Machine-learning estimates, not calculations

crystal, functional, remark, result
Pnma IrSi(011) on Pnma Pd3B(010), surrogate r2SCAN+rVV10, -, work of separation per unit area 2.88 J m⁻²
Pm-3m TbZn(110)/Im-3m Li(100), surrogate r2SCAN+rVV10, -, work of separation per unit area 1.46 J m⁻²
Fm-3m ZrB12(111)/P63/mmc Ti2AlC(0001), surrogate r2SCAN+rVV10, -, work of separation per unit area 8.28 J m⁻²
P63/mmc Ti2AlN(0001)/R-3m RbLuO2(10-14), surrogate r2SCAN+rVV10, this method failed a lab check: work of separation, work of separation per unit area 0.95 J m⁻²
I41md NbP(001) on Pnma PtSi(011), surrogate r2SCAN+rVV10, -, work of separation per unit area 3.57 J m⁻²
Pm-3m YMg(110)/P63/mmc Mg(0001), surrogate r2SCAN+rVV10, -, work of separation per unit area 1.63 J m⁻²
film of Pt(111) on N-terminated MoN(11−20), surrogate r2SCAN+rVV10, "this method has passed no lab check, and failed one on pairs that react", interface separation energy 1.94 J m⁻²
Pm-3m ZrRh3(110)/P41212 SiO2(100), surrogate r2SCAN+rVV10, this method failed a lab check: work of separation, work of separation per unit area 2.81 J m⁻²